Crystal  Symmetry  System  Functional  Remark  Result
Bi6WO12  R-3, rhombohedral  Sn dopant on a Bi site (Sn_Bi), at the chemical potential limit most favorable to the defect  ML-r2SCAN+rVV10 with HSE06 band edges  further charges may be stable  ΔHf (EF = E_VBM + Eg/2) 1.1 eV
largely disordered Au3Cu on amorphous HfO2 with 2 O/nm² between them  -  -  ML-r²SCAN  a learned potential made the glass; this method failed a lab check  effective work function 5.7 eV
ordered Ba0.5Sr0.5ZnSe2(100) slab  P2/m, monoclinic  from the bulk band edges  ML-r2SCAN+rVV10  -  E_vac − E_VBM 5.0 eV
TiCuZnGa  Pmmm, orthorhombic  -  ML-r²SCAN  -  bulk modulus 127 GPa
LiLuPt2Be8  R3m  -  ML-r2SCAN, quasi-harmonic to first order  -  average linear CTE at 300 K (r2SCAN) 11 ×10⁻⁶ K⁻¹
monoclinic Ni3Sn4 (100)/body-centered cubic Li (110) interface  -  -  ML-r2SCAN+rVV10  this method failed a lab check  ideal work of separation (W_sep) 2.2 J/m^2
tetragonal InGaAs2 (001) [zincblende (100)] on a cubic SrTiO3 (100) substrate, lattice match 2  -  -  ML-r2SCAN+rVV10 with HSE06 band edges  -  hole barrier from InGaAs2 into SrTiO3 2.6 eV
NaBa7Ta16O48  P-31m, trigonal  -  ML-r²SCAN  -  unscreened plasma frequency 0.4 eV
P3O6(AsO4)  P-4, tetragonal  -  ML-r2SCAN+U  -  modulus of elasticity in shear 40 GPa
amorphous Nb76Ca16Ta8 oxide  -  -  ML-r2SCAN+rVV10  a learned potential made the glass  energy of formation -3.0 eV atom⁻¹
orthorhombic perovskite NaMgF3 (001) on a zircon-type ZrSiO4 (100) substrate  -  -  ML-r2SCAN+rVV10 with HSE06 band edges  -  hole barrier from NaMgF3 into ZrSiO4 -2.2 eV
amorphous 81.1MgO-14.3Ga2O3-4.6GeO2 (mol%)  -  -  ML-r2SCAN+rVV10  a learned potential made the glass  density 3.7 g/cm³